Predictions of a model fitted to DFT for possibly hypothetical materials (not calculations):

ML-HSE06 hybrid DFT predicts that tetragonal Br5KSn2 [No. 140] has an optical anisotropy Δn of 0.26.
ML-HSE06 hybrid DFT predicts that orthorhombic CdF6RbRh [No. 74] has an optical anisotropy Δn of 0.08.
ML-HSE06 hybrid DFT gives tetragonal O8Sr6V [No. 139] an optical anisotropy Δn of 0.02.
ML-r²SCANh, of the electrons alone, at long wavelengths predicts that orthorhombic GeO5Sc2 [No. 63] has an optical anisotropy Δn of 0.04.
ML-HSE06 hybrid DFT predicts that rhombohedral AlIn3S6 [No. 148] has an optical anisotropy Δn of 0.04.
ML-r²SCAN and r²SCAN+rVV10 predicts that rhombohedral Ga2MgSe4 [No. 166] has an optical anisotropy Δn of 0.09.
ML-HSE06 hybrid DFT gives MgSO4 [I-4] an optical anisotropy Δn of 0.00.
ML-r2SCAN meta-GGA predicts that rhombohedral Ca2CuLiS2Se [No. 160] has an optical anisotropy Δn of 0.05.
ML-HSE06 hybrid DFT gives NdBi2O4I [P4/mmm] an optical anisotropy Δn of 0.19.
ML-PBEsol+U predicts that Mn3(AsO3)2 [Pnnm] has an optical anisotropy Δn of 0.07.
ML-r2SCAN meta-GGA predicts that rhombohedral Ge2Ru3Zr2 [No. 160] has an optical anisotropy Δn of 0.10.
ML-HSE06, on the structure from r²SCAN+U, of the electrons alone, at long wavelengths predicts that monoclinic F4LiRh [No. 14] has an optical anisotropy Δn of 0.11.
ML-HSE06 hybrid DFT gives tetragonal O2Rb2Sr [No. 139] an optical anisotropy Δn of 0.04.
ML-HSE06 hybrid DFT gives monoclinic CaO5Sr4 [No. 12] an optical anisotropy Δn of 0.00.
ML-HSEsol, of the electrons alone, at long wavelengths gives tetragonal Br2Cl4SeTl2 [No. 87] an optical anisotropy Δn of 0.16.
ML-r2SCAN meta-GGA gives rhombohedral Ge2RbS3 [No. 166] an optical anisotropy Δn of 0.56.